ML-r²SCAN gives Pt3Ni2Cr [Cmmm] a bulk modulus (K) of 212 GPa. ML-r²SCAN predicts that CuZnS2O8 [C2/m] has a bulk modulus (K) of 62 GPa. ML-r²SCAN predicts that Rh2TaMg [P4/mmm] has a bulk modulus (K) of 165 GPa. ML-r²SCAN predicts that GaAgPdZr [F-43m] has a bulk modulus (K) of 143 GPa. ML-r²SCAN gives LiScSe2O8 [C2/m] a bulk modulus (K) of 36 GPa. ML-r²SCAN gives La2Zn3Ga4Ni21Ru4 [P4/mmm] a bulk modulus (K) of 172 GPa. ML-r²SCAN predicts that Bi6ZnNa [R-3] has a bulk modulus (K) of 34 GPa. ML-r²SCAN gives CrBaSm [P-62m] a bulk modulus (K) of 25 GPa. ML-r²SCAN gives Au4MgY3 [R-3m] a bulk modulus (K) of 90 GPa. ML-r²SCAN predicts that Ta2TiSi2GeSb3 [P3m1] has a bulk modulus (K) of 105 GPa. ML-r²SCAN gives ZnRhMg [P-62m] a bulk modulus (K) of 120 GPa. ML-r²SCAN gives Ta5Se8 [P63/mmc] a bulk modulus (K) of 86 GPa. ML-r²SCAN gives ZrZnSn2 [P4/mmm] a bulk modulus (K) of 89 GPa. ML-r²SCAN predicts that Sc2CoIn [P4/mmm] has a bulk modulus (K) of 85 GPa. ML-r²SCAN predicts that PtRuMnHf [R-3m] has a bulk modulus (K) of 193 GPa. ML-r2SCAN+rVV10 gives La2SrO2 [I4/mmm] a bulk modulus (K) of 30 GPa. ML-r²SCAN gives SrMgSnGe2O8 [P-1] a bulk modulus (K) of 95 GPa. ML-r²SCAN gives Ba2Np2Pd7Au13 [P1] a bulk modulus (K) of 103 GPa. ML-r²SCAN gives BaMgCuSi2 [I-4m2] a bulk modulus (K) of 62 GPa. ML-r²SCAN predicts that Y4MgMn3Al9Zn3 [I-43m] has a bulk modulus (K) of 77 GPa. ML-r²SCAN predicts that Zr20BiSb3Pb12 [P2_12_12] has a bulk modulus (K) of 102 GPa. ML-r²SCAN predicts that PaPdTeS3 [P2_1/m] has a bulk modulus (K) of 30 GPa. ML-r²SCAN predicts that Cu5Pd6Mg [Immm] has a bulk modulus (K) of 163 GPa. ML-r2SCAN+rVV10 predicts that Ca6Sb2BiSe3 [C2/m] has a bulk modulus (K) of 45 GPa.